Machine-learning estimates, not calculations

## hexagonal WN (101̄0) grown on hexagonal ThNi₂ (0001)
ML-predicted r2SCAN+rVV10 results
work of separation W_sep: 3.11 J/m2